A fitted model's guesses for materials that may not exist.

formula & symmetry & system & theory & energy cost of swapping two nearby atoms [eV] \\
\hline
LaCdAsTe & P$\bar{3}$m1 & As–Te antisite pair, charge: 0 & ML-r2SCAN+rVV10 & 0.40 \\
La$_4$Cu$_6$MnS$_{10}$ & P$\bar{1}$ & La–Mn antisite pair, charge: 0 & ML-r2SCAN & 1.01 \\
Sr$_7$In$_3$Cu$_4$As$_4$ & Pm$\bar{3}$m & As–Cu antisite pair, charge: 0 & ML-r2SCAN & 1.70 \\
WSeS & P$\bar{3}$m1 & S–Se antisite pair, charge: 0 & ML-r2SCAN+rVV10 & -0.11 \\
alpha-IrSn$_4$ & - & Ir–Sn antisite pair, charge: 0 & ML-r2SCAN & 2.91 \\
ordered PrEuCuSe$_{1.5}$S$_{1.5}$ & P3 & Cu–Pr antisite pair, charge: 0 & ML-r2SCAN+rVV10 & 2.69 \\
Ca$_3$V$_2$O$_7$ & Cmc2$_1$ & V–Ca antisite pair, charge: 0 & ML-r2SCAN+U & 2.29 \\
Cu$_4$NiSi$_2$S$_7$ & P1 & Cu–Ni antisite pair, charge: 0 & ML-r2SCAN & 0.11 \\
SrIr$_3$Sn$_2$ & P6/mmm & Sr–Ir antisite pair, charge: 0 & ML-r2SCAN & 3.98 \\
La$_6$Au$_2$Al & Immm & Au–La antisite pair, charge: 0 & ML-r2SCAN & 1.53 \\
ordered Ba$_{0.6}$Ca$_{0.4}$Be & Cmm2 & Be–Ba antisite pair, charge: 0 & ML-r2SCAN & 2.37 \\
ordered Ga$_{0.5}$Al$_{0.5}$As & Pmc2$_1$ & Al–Ga antisite pair, charge: 0 & ML-r2SCAN & 0.00 \\